Surrogate-model predictions

A single Y atom replacing Ga and P substituting for N side by side in α-GaN was studied in ML-estimated HSE06, where its binding energy at E_F = the valence band's top equals 0.24 eV.

Interstitial Ni [+1] in monoclinic HfO2 was studied in estimated r2SCAN, where its migration barrier equals 2.58 eV.

Within ML-predicted r2SCAN, migration of interstitial N in Y2O3 (Ia-3) (bixbyite, charge +3) is found to have a migration barrier of 0.99 eV.

Within surrogate HSE06, the first-neighbour pair formed by a single O interstitial and one Cu atom in an interstitial position in diamond (C) is found to have a complex binding energy for total charge +1 of 1.04 eV.